# ML estimates

| Crystal | Space group | System | Theory | Remark | Result |
|---|---|---|---|---|---|
| rhombohedral LaOF(0001)/fluorite CaF₂(111) interface | - | - | ML-r2SCAN+rVV10 with HSE06 band edges | - | VBM of LaOF relative to CaF₂ 2.86 eV |
| Sr₂Al₄In₄Te₅Se₆ | P2₁ | - | ML-r2SCAN+rVV10 | - | hole effective mass m_h* 1.32 mₑ |
| Pt₃Sb/amorphous HfO₂ stack, with 4.5 interfacial O atoms per nm² | - | - | ML-r²SCAN | a learned potential made the glass | work of separation W_sep without relaxation 2.23 J/m² |
| amorphous In60Ga33La7 oxide | - | - | ML-r2SCAN+rVV10 | a learned potential made the glass | energy of formation -1.99 eV atom⁻¹ |
| Lu₄HfMo₃O₁₄ | R3̄ | - | ML-r2SCAN+U | - | bulk modulus K 202 GPa |
| Ca3BN3 | P63/mmc | Ca migration by the vacancy mechanism, charge: 2, path: the easiest | ML-HSE06 on a learned potential's paths | - | barrier height for migration 0.99 eV |
| BaIrS₃(100) | C2/m | - | ML-r²SCAN | - | specific surface energy 0.45 J/m² |
| AgAlTeS | Cc | S vacancy | ML-HSE06 | further charges may be stable | (-/0) level relative to the valence band maximum 1.91 eV |
| TiNb₃Ag₂S₉ | P3̄m1 | - | ML-r2SCAN+rVV10 | - | formation energy per atom -1.02 eV atom⁻¹ |
| Hg₀.₂₅Zn₀.₇₅S₀.₅₆₂₅Se₀.₄₃₇₅–ZnTe₀.₃₇₅S₀.₆₂₅ heterointerface, pseudomorphic on Ge(110) | - | - | ML-HSE06+SOC | this method failed a lab check | VBM of Hg₀.₂₅Zn₀.₇₅S₀.₅₆₂₅Se₀.₄₃₇₅ relative to ZnS₀.₆₂₅Te₀.₃₇₅ -0.51 eV |
| a-SiAlLaON (15.5 at.% Si, 13.9 at.% Al, 11.5 at.% La, 39 at.% O and 20.1 at.% N) | - | - | ML-HSE06 | a learned potential made the glass | predicted gap with tail states 4.09 eV |
| YIn₂(111) | Cmcm | - | ML-PBEsol | - | electron work function 3.85 eV |